Output of a DFT surrogate (not first-principles results).

## Zn₄IrC₃ (space group R3̄m), V_Ir⁰, Ir-rich
ML-r2SCAN meta-GGA results
change in total magnetic moment: -0.01 μB

## FeMn₃Nb₂ (space group R3̄m), V_Fe⁰, Fe-rich
ML-r2SCAN meta-GGA results
change in total magnetic moment: 0.69 μB

## Zr2Cu2Ga (space group P42/mnm), neutral Cu vacancy, Cu-rich
ML-r2SCAN meta-GGA results
change in total magnetic moment: 0.00 μB

## Ti2RhIrAs2 (space group Pm), neutral Rh vacancy, Rh-rich
ML-r2SCAN meta-GGA results
change in total magnetic moment: 0.68 μB

## NiAcO₂ (space group P4/mmm), V_Ni⁰, Ni-rich
ML-r²SCAN+U results
change in total magnetic moment: 1.69 μB

## Ir₈CoLa₃ (space group R3m), V_La⁰, La-rich
ML-r2SCAN meta-GGA results
change in total magnetic moment: 0.06 μB

## LaGdTi2O7 (space group Imma), neutral Gd vacancy, Gd-rich
ML-r2SCAN meta-GGA results
change in total magnetic moment: 4.81 μB

## AgGaO₂ (silver gallium oxide) (space group R3̄m), V_O⁰, O-rich
ML-r2SCAN meta-GGA results
change in total magnetic moment: -0.01 μB

## Al₂NiMg (space group Cmcm), V_Al⁰, Al-rich
ML-r2SCAN meta-GGA results
change in total magnetic moment: 0.00 μB

## Sr7Ga2Se6Cl8 (space group P21/m), neutral Se vacancy, Se-rich
ML-r2SCAN meta-GGA results
change in total magnetic moment: -0.01 μB

## GaZnBa (space group P1̄), V_Ba⁰, Ba-rich
ML-r2SCAN meta-GGA results
change in total magnetic moment: 0.00 μB

## chalcopyrite manganese germanium diarsenide, V_As⁰, As-rich
ML-r²SCAN+rVV10 results
change in total magnetic moment: 0.97 μB